Machine-learning estimates, not calculations

compound	method	remark	work of separation [J m-2]
K(110) on TiSi2(111) (C54 structure)	estimated r²SCAN+rVV10	this method has passed no lab check, and failed one on pairs that react	1
face-centered cubic Pt(110) grown on cubic LaMg(110)	estimated r²SCAN+rVV10	-	4.8
cubic HfRu(110) grown on trigonal MgCl2(0001)	estimated r²SCAN+rVV10	this method failed a lab check: work of separation	0.3
face-centered cubic Pt(111) grown on NaCl-type NdSb(100)	estimated r²SCAN+rVV10	-	2.8
orthorhombic MoGe2(100) grown on rhombohedral RbTmO2(10-11)	estimated r²SCAN+rVV10	this method failed a lab check: work of separation	0.7
trigonal Rb2PtC2(10-10) grown on C54 RuAl2(101)	estimated r²SCAN+rVV10	-	0.5
cubic TbHg(111) grown on rhombohedral SmSI(0001)	estimated r²SCAN+rVV10	this method failed a lab check: work of separation	1
tetragonal NbPd3(101) grown on tetragonal Nb21S8(110)	estimated r²SCAN+rVV10	-	4.7
rhombohedral Ni3Se2(10-11) grown on tetragonal RbAgO(110)	estimated r²SCAN+rVV10	this method failed a lab check: work of separation	0.4
tetragonal WSi2(001) grown on orthorhombic Te2SO7(010)	estimated r²SCAN+rVV10	this method failed a lab check: work of separation	0.8
orthorhombic Y3Ge4(001) grown on hexagonal YSi2(11-20)	estimated r²SCAN+rVV10	-	1.7
bct In(110) grown on monoclinic BiO2(11-1)	estimated r²SCAN+rVV10	this method failed a lab check: work of separation	2.5
B35 CoSn(0001) grown on trigonal SrGeTeO6(0001)	estimated r²SCAN+rVV10	this method failed a lab check: work of separation	0.6
hexagonal NiAs(10-10) grown on cubic Laves phase PrMg2(110)	estimated r²SCAN+rVV10	-	2.7
α-Tl(10-10) grown on hexagonal GaN(11-20)	estimated r²SCAN+rVV10	this method failed a lab check: work of separation	0.9
orthorhombic YGe3(010) grown on rhombohedral RbTmS2(0001)	estimated r²SCAN+rVV10	this method failed a lab check: work of separation	0.4
cubic SrF2(110) grown on rhombohedral CaCN2(11-20)	estimated r²SCAN+rVV10	-	0.8
P6/mmm LaCu2(0001) on R-3c LaAlO3(01-12)	estimated r²SCAN+rVV10	this method failed a lab check: work of separation	1.2
RuAl(110) on top of LaOCl(001)	estimated r²SCAN+rVV10	this method failed a lab check: a work of adhesion's change between two substrates	0.6
cubic Ir(111) grown on cubic ZrRh3(111)	estimated r²SCAN+rVV10	-	5.6
413 MAX phase AlTi4N3(0001) grown on monoclinic Ga2O3(100)	estimated r²SCAN+rVV10	this method failed a lab check: work of separation	2.6
trigonal SiO2(01-11) grown on rhombohedral RbLuO2(10-14)	estimated r²SCAN+rVV10	-	1
β-MoTe2(001) grown on cubic BAs(110)	estimated r²SCAN+rVV10	this method failed a lab check: work of separation	0.3
Fm-3m NiSi2(111) on R32 Ni3S2(01-12)	estimated r²SCAN+rVV10	-	2.8